According to ML-r²SCAN, the orthorhombic YAlSiO5(110) surface (Pbam) has an offset of occupied surface levels above the VB edge of 1.0 eV.
At the ML-r2SCAN+rVV10 level, the tetragonal BiOSe(112) surface (I4/mmm) shows an offset of occupied surface levels above the VB edge of 0.17 eV.
At the ML-r2SCAN+rVV10 level, the (110) surface of ZnInBSe4 (I-4) shows an offset of occupied surface levels above the VB edge of 0.49 eV.
At the ML-r²SCAN level, the orthorhombic MgAs2(010) surface (Pna2_1) shows an offset of occupied surface levels above the VB edge of 0.20 eV.
At the ML-r2SCAN+rVV10 level, the orthorhombic BaPdSe2(130) surface (Cmcm) shows an offset of occupied surface levels above the VB edge of 0.20 eV.
At the ML-r2SCAN+rVV10 level, the monoclinic C8H10SrN2O7(110) surface (C2/c) shows an offset of occupied surface levels above the VB edge of 0.33 eV.
At the ML-r2SCAN+U level, the rhombohedral Ni2CoTeO6(01-12) surface (R3) shows an offset of occupied surface levels above the VB edge of 0.37 eV.
At the ML-r²SCAN level, the rhombohedral Ca7O6S(10-11) surface (R-3) shows an offset of occupied surface levels above the VB edge of 0.28 eV.
According to ML-r²SCAN, the monoclinic Ga2Ti2O7(111) surface (C2/m) has an offset of occupied surface levels above the VB edge of 0.19 eV.
At the ML-r2SCAN+U level, the triclinic MgCrSF5(110) surface (P1) shows an offset of occupied surface levels above the VB edge of 0.38 eV.
According to ML-r2SCAN+rVV10, the monoclinic Sr2ErCl7(001) surface (P2_1/c) has an offset of occupied surface levels above the VB edge of 0.31 eV.
According to ML-r²SCAN, the orthorhombic RbH2PO4(100) surface (Fdd2) has an offset of occupied surface levels above the VB edge of 0.41 eV.
At the ML-r2SCAN+rVV10 level, the rhombohedral YAgTeO(0001) surface (R-3m) shows an offset of occupied surface levels above the VB edge of 0.46 eV.
According to ML-r²SCAN, the corundum-type In2S3(10-11) surface has an offset of occupied surface levels above the VB edge of 0.35 eV.
At the ML-r2SCAN+U level, the orthorhombic TlSbS3(001) surface (Pnma) shows an offset of occupied surface levels above the VB edge of 0.14 eV.
According to ML-r²SCAN, the monoclinic CsHSeO4(010) surface (P2_1/c) has an offset of occupied surface levels above the VB edge of 0.27 eV.
According to ML-r2SCAN+U, the orthorhombic SrFe3(AsO4)3(211) surface (Imma) has an offset of occupied surface levels above the VB edge of 0.23 eV.
At the ML-r²SCAN level, the monoclinic Na2Ba2Al10O17(OH)2(031) surface (C2) shows an offset of occupied surface levels above the VB edge of 0.7 eV.
At the ML-r²SCAN level, the orthorhombic LuTaO4(110) surface (Cmc2_1) shows an offset of occupied surface levels above the VB edge of 0.24 eV.
According to ML-r²SCAN, the (0001) surface of BaCa2MgSi2Te8 (P-3m1) has an offset of occupied surface levels above the VB edge of 0.17 eV.
At the ML-r2SCAN+U level, the orthorhombic FePSe4(101) surface (Pnma) shows an offset of occupied surface levels above the VB edge of 0.18 eV.
According to ML-r2SCAN+U, the (110) surface of Rb2CoF6 (Fm-3m) has an offset of occupied surface levels above the VB edge of 0.33 eV.
According to ML-r2SCAN+U, the monoclinic CaMnAl2O6(101) surface (P2_1) has an offset of occupied surface levels above the VB edge of 0.7 eV.
According to ML-r2SCAN+U, the cubic NaTl2FeF6(110) surface (Fm-3m) has an offset of occupied surface levels above the VB edge of 0.25 eV.